According to ML-r²SCAN+U shifted to the HSE06 gap, GeI3 (space group C2/c) has a refractive index nc at 589 nm of 2.45.

At the ML-r²SCAN level, RuGa (space group Pm-3m) shows a C_abs/V of a small sphere in water (700–1350 nm) of 6.23 μm²/μm³.

At the ML-r²SCAN level, S3Ni6Ge2P4 (space group Immm) shows a DOS(EF) of 0.442 per eV per atom.

According to ML-r²SCAN+rVV10 and r²SCAN, In8SiGe3Te12 (space group R-3) has a wavenumber of the highest-lying longitudinal polar phonon of 295 1/cm.